Estimated by a model fitted to DFT

ML-estimated HSE06 run on bixbyite indium(III) oxide, fluorine at an interstitial site neighboring nickel at an interstitial site finished: binding energy (Fermi energy at mid-gap, > 0 is attractive) = 0.99 eV
estimated HSE06 run on anatase titania [I41/amd], silicon incorporated on the titanium sublattice neighboring yttrium incorporated on the titanium sublattice finished: binding energy ((Si(Ti)-Y(Ti))^+ formed from Si(Ti)^0 + Y(Ti)^+, > 0 is attractive) = 0.51 eV
ML-estimated HSE06 run on InGaZnO4 [P2/m], vacancy of Zn next to interstitial Mn, an ordered alloy finished: binding energy ((V(Zn)-Mn(i))^0 formed from V(Zn)^2- + Mn(i)^2+, > 0 is attractive) = 3.6 eV
estimated HSE06 run on baddeleyite-type hafnia, rhenium incorporated on the hafnium sublattice neighboring tungsten incorporated on the hafnium sublattice finished: binding energy ((Re(Hf)-W(Hf))^3+ formed from Re(Hf)^+ + W(Hf)^2+, > 0 is attractive) = -0.27 eV
ML-estimated HSE06 run on cubic gallium(III) phosphide, manganese incorporated on the gallium sublattice neighboring silicon incorporated on the gallium sublattice finished: binding energy ((Mn(Ga)-Si(Ga))^+ formed from Mn(Ga)^0 + Si(Ga)^+, > 0 is attractive) = 0.11 eV
estimated HSE06 run on rutile stannic oxide [P42/mnm], lithium incorporated on the tin sublattice neighboring zinc incorporated on the tin sublattice finished: binding energy (neutral defects, > 0 is attractive) = 1.84 eV
ML-estimated HSE06 run on zinc-blende InP [F-43m], Al on In's site next to Si on In's site finished: binding energy ((Al(In)-Si(In))^+ formed from Al(In)^0 + Si(In)^+, > 0 is attractive) = -0.06 eV
ML-HSE06 run on beta-gallium(III) oxide [C2/m], molybdenum incorporated on the gallium sublattice neighboring a vacancy on the gallium sublattice finished: binding energy ((Mo(Ga)-V(Ga))^+ formed from Mo(Ga)^2+ + V(Ga)^-, > 0 is attractive) = 2.12 eV
ML-HSE06 run on wurtzite gallium(III) nitride, boron incorporated on the gallium sublattice neighboring oxygen at an interstitial site finished: binding energy ((B(Ga)-O(i))^+ formed from B(Ga)^0 + O(i)^+, > 0 is attractive) = 1.16 eV
ML-HSE06 run on 2H-tungsten diselenide, zinc incorporated on the tungsten sublattice neighboring fluorine at an interstitial site finished: binding energy ((Zn(W)-F(i))^3- formed from Zn(W)^2- + F(i)^-, > 0 is attractive) = -0.61 eV
ML-estimated HSE06 run on alpha-quartz silicon dioxide [P3221], carbon incorporated on the oxygen sublattice neighboring antimony incorporated on the silicon sublattice finished: binding energy ((C(O)-Sb(Si))^3+ formed from C(O)^2+ + Sb(Si)^+, > 0 is attractive) = -0.22 eV
ML-predicted HSE06 run on rhombohedral LAO, lanthanum divacancy finished: binding energy ((V(La)-V(La))^3- formed from V(La)^2- + V(La)^-, > 0 is attractive) = 0.74 eV
ML-estimated HSE06 run on hexagonal boron nitride, gallium incorporated on the boron sublattice neighboring a vacancy on the boron sublattice finished: binding energy ((Ga(B)-V(B))^0 formed from Ga(B)^0 + V(B)^0, > 0 is attractive) = 2.2 eV
ML-estimated HSE06 run on wurtzite AlN [P63mc], Mg on Al's site next to Sn on Al's site finished: binding energy ((Mg(Al)-Sn(Al))^+ formed from Mg(Al)^0 + Sn(Al)^+, > 0 is attractive) = 0.11 eV
ML-estimated HSE06 run on c-silicon, fluorine at an interstitial site neighboring iron at an interstitial site finished: binding energy (Fermi energy at mid-gap, > 0 is attractive) = 0.53 eV
ML-predicted HSE06 run on hexagonal La2O3 [P-3m1], Y on La's site next to interstitial Fe finished: binding energy ((Y(La)-Fe(i))^2+ formed from Y(La)^0 + Fe(i)^2+, > 0 is attractive) = 0.3 eV
surrogate HSE06 run on β-silicon nitride, boron incorporated on the silicon sublattice neighboring beryllium incorporated on the silicon sublattice finished: binding energy ((B(Si)-Be(Si))^3- formed from B(Si)^- + Be(Si)^2-, > 0 is attractive) = -1.24 eV
surrogate HSE06 run on hafnium orthosilicate (HfSiO4) [I41/amd], aluminum incorporated on the hafnium sublattice neighboring yttrium incorporated on the hafnium sublattice finished: binding energy ((Al(Hf)-Y(Hf))^- formed from Al(Hf)^0 + Y(Hf)^-, > 0 is attractive) = 0.23 eV
ML-HSE06 run on cubic yttria, magnesium incorporated on the yttrium sublattice neighboring tellurium incorporated on the oxygen sublattice finished: binding energy ((Mg(Y)-Te(O))^4+ formed from Mg(Y)^+ + Te(O)^3+, > 0 is attractive) = 2.66 eV
surrogate HSE06 run on MgO [Fm-3m], vacancy of Mg next to a vacancy of Mg finished: binding energy ((V(Mg)-V(Mg))^- formed from V(Mg)^- + V(Mg)^0, > 0 is attractive) = 1.45 eV
estimated HSE06 run on 4H-silicon carbide, magnesium incorporated on the silicon sublattice neighboring chromium at an interstitial site finished: binding energy ((Mg(Si)-Cr(i))^+ formed from Mg(Si)^- + Cr(i)^2+, > 0 is attractive) = 2.24 eV
ML-estimated HSE06 run on tetragonal SrTiO3 [I4/mcm], Cd on Sr's site next to N on O's site finished: binding energy ((Cd(Sr)-N(O))^4+ formed from Cd(Sr)^0 + N(O)^4+, > 0 is attractive) = 0.61 eV
ML-HSE06 run on alpha-aluminum oxide [R-3c], lithium incorporated on the aluminum sublattice neighboring yttrium incorporated on the aluminum sublattice finished: binding energy (neutral defects, > 0 is attractive) = 0.74 eV
estimated HSE06 run on m-zirconium dioxide, beryllium incorporated on the zirconium sublattice neighboring yttrium incorporated on the zirconium sublattice finished: binding energy (neutral defects, > 0 is attractive) = 1.47 eV